Surrogate-model predictions

Compound, Functional, Remark, Work of separation [J/m²]
P-6m2 NbN(10-10) on Pmc21 ScAlN2(010) [wurtzite (10-10)], ML-predicted r2SCAN+rVV10, this method failed a lab check: work of separation, 2.2
Fm-3m Ni(100) on Fm-3m LuS(100), ML-predicted r2SCAN+rVV10, -, 2.7
monoclinic TaSb₂(001)/antifluorite K₂S(111) junction, ML-predicted r2SCAN+rVV10, this method failed a lab check: work of separation, 0.4
P4132 Ta3Al2C(100) on I4/mmm VNi3(001), ML-predicted r2SCAN+rVV10, -, 4.9
cubic TbHg(100)/tetragonal CoSn₂(101) junction, ML-predicted r2SCAN+rVV10, -, 2.6
hexagonal V₂AlC(0001)/tetragonal Ba₃SiO₅(110) junction, ML-predicted r2SCAN+rVV10, this method failed a lab check: work of separation, 1.9
orthorhombic Mo₂C(010)/cubic CaO(100) junction, ML-predicted r2SCAN+rVV10, this method failed a lab check: work of separation, 1.3
hexagonal VB₂(10-11)/tetragonal Y₂BiO₂(101) junction, ML-predicted r2SCAN+rVV10, -, 1.2